ML-DFT-r2SCAN gives Pd₄YAl (Cmmm, orthorhombic) a Drude plasma energy ħΩ_p of 4.96 eV.

ML-DFT-HSE06 gives Ba₂CdAgSnSbAs₁₅ (R3m, rhombohedral) an estimated VBM–CBM gap of 0.00 eV.

ML-DFT-HSE06 gives Na₂Ge₂O₅ (R3̄, rhombohedral) an estimated VBM–CBM gap of 4.79 eV.

ML-r2SCAN+rVV10 gives TiRu(111) [Pm3̄m] on B₆P(101̄1) [R3̄m], coincidence cell 2 (remark: this method failed a lab check) a work of separation of 4.25 J/m^2.

ML-r2SCAN with HSE06 band edges predicts that Ga_Al in Al₂InGa₆P₉ (Pnma, orthorhombic) (in the growth that favours it most) (remark: further charges may be stable) has a formation energy ΔE_f with the Fermi level at the center of the bandgap of -0.07 eV.

ML-DFT-r2SCAN gives Y2Al8Fe2As7Rh18 (P-3) a formation energy of -0.82 eV/atom.

ML-DFT-HSE06 predicts that Zn3In2Hg3Te8O (C2/m) has an estimated VBM–CBM gap of 0.83 eV.

ML-DFT-HSE06 predicts that S₁₆H₂₀Co₃N₁₄O₁₂ (P1̄, triclinic) has an estimated VBM–CBM gap of 2.67 eV.

ML-r2SCAN+rVV10 gives TlSc₃O₅ (Cmcm, orthorhombic) a shear modulus μ of 52 GPa.

ML-DFT-r2SCAN predicts that a-Fe-P-B (13 at.% P and 6 at.% B, balance Fe) (remark: a learned potential made the glass) has a formation energy E_f of -0.04 eV/atom.

ML-DFT-r2SCAN gives Sc₂S₂Se (P6₃/mmc, hexagonal) a static relative permittivity of 18.0.

an ML model of a dielectric-dependent hybrid + SOC gives K0.5Ag0.5NbO3/K0.5Na0.5SbO3 on SrTiO3(001) (remark: this method failed a lab check) a valence-band edge of K₀.₅Ag₀.₅NbO₃ above that of K₀.₅Na₀.₅SbO₃ of 1.11 eV.

ML-DFT-r2SCAN gives TbFe₆Zn₆ (Immm, orthorhombic) a shear modulus μ of 56 GPa.

an ML model of a dielectric-dependent hybrid + SOC predicts that the interface of β-AlGa₀.₇₅In₀.₂₅O₃ with β-AlGaO₃ grown on β-Al₀.₂₅In₀.₂₅Ga₁.₅O₃(2̄01) (remark: this method failed a lab check) has a conduction-band edge of β-AlGaO₃ above that of β-AlIn₀.₂₅Ga₀.₇₅O₃ of 0.15 eV.

ML-r2SCAN+U gives Ba₂CrUO₆ (Fm3̄m, cubic) an electron effective mass m* of 4.0 m₀.

ML-r2SCAN+rVV10 with HSE06 band edges predicts that a SrS(100) [Fm3̄m]/CsS(011) [Immm] heterostructure has a valence-band edge of SrS above that of CsS of -0.72 eV.

ML-DFT-HSE06 predicts that As_O in Cr₃AlO₆ (R3̄, rhombohedral) (remark: further charges may be stable) has a (0/-1) CTL above the VBM of 2.76 eV.

ML-r2SCAN+rVV10 predicts that AlTaTeO₇ (Pnna, orthorhombic) has a formation energy of -2.37 eV/atom.

ML-DFT-r2SCAN gives K₂NaInF₆ (R3̄, rhombohedral) an effective mass of holes of 10.4 m₀.

ML-DFT-r2SCAN predicts that Sr₂CoAu (P4/mmm, tetragonal) has an estimated VBM–CBM gap of 0.00 eV.

ML-DFT-r2SCAN gives FrBaPO4 (P21/m) a formation energy of -2.80 eV/atom.

ML-r2SCAN with HSE06's shift predicts that melt-quenched amorphous Te-S-Ti (27 at.% S and 25 at.% Ti, balance Te) (remark: a learned potential made the glass; this method failed a lab check) has an estimated E_Tauc of 1.06 eV.

an ML model of a dielectric-dependent hybrid + SOC gives the interface of β-In₀.₅Al₁.₅O₃ with β-Al₀.₇₅In₀.₅Ga₀.₇₅O₃ grown on β-Al₀.₇₅Ga₁.₂₅O₃(010) (remark: this method failed a lab check) a conduction-band edge of β-Al₀.₇₅In₀.₅Ga₀.₇₅O₃ above that of β-Al₁.₅In₀.₅O₃ of -0.90 eV.

ML-r2SCAN+rVV10 gives melt-quenched amorphous SiC₀.₂₅₅N₀.₅₆₄ (density 2.568 g/cm³) (remark: a learned potential made the glass) an elastic modulus of 190 GPa.